- K3AlF6 (Pna21), F vacancy: ML-r2SCAN with HSE06 band edges (remark: further charges may be stable) transition level ε(-/0) measured from the VBM 8.3 eV
- non-crystalline 44SrO-44SiO2-12TeO2 (mol%): ML-r2SCAN (remark: a learned potential made the glass) static k value 10
- Tc3W/a-HfSiO4 interface, with 4.5 O/nm² at the interface: ML-r2SCAN (remark: a learned potential made the glass; this method failed a lab check) effective workfunction Φ_eff 4.8 eV
- non-crystalline 38.9Al2O3-29.2TiO2-26.4HfO2-5.6SiO2 (mol%): ML-r2SCAN+rVV10 (remark: a learned potential made the glass) elastic modulus (E) 146 GPa